Values estimated by a neural network for materials that may not exist (not calculations).

Ba2GeO4 in P21/c by ML-HSE -> shear modulus 34.2 GPa
ZrSiTe4 in Cmc21 by ML-r²SCAN+rVV10 -> shear modulus 20.1 GPa